Machine-learning estimates, not calculations

[ML-predicted HSE06] wurtzite AlN, As on Al's site next to Zn on Al's site (remark: shallow levels aren't counted): E_C − ε(+1/-1) = 1.94 eV
[ML-predicted HSE06] baddeleyite-type HfO2, nearest-neighbor pair of a K_i interstitial and tantalum at a hafnium site (remark: shallow levels aren't counted): transition level below conduction band (0/-1) = 0.04 eV
[surrogate HSE06] silicon, Co interstitial paired with a Fe atom at an interstitial site (remark: shallow levels aren't counted): distance of the +2/+1 level below the conduction band = 0.87 eV
[ML-estimated HSE06] alpha-quartz SiO2 (P3221), V_Si defect next to one Ca atom in place of a host Si atom (remark: shallow levels aren't counted): transition level below conduction band (-2/-3) = 2.23 eV